Compound & Symmetry & Case & Method & Ionization potential (IP) [eV] \\
\hline
YNaSe₂(0 0 1) surface & Pmmn, no. 59 & from the bulk band edges & ML-r2SCAN+rVV10 & 4.33 \\
Al₂MgGeS₆(0 1 0) surface & P1̄, no. 2 & from the bulk band edges & ML-r2SCAN+rVV10 & 6.57 \\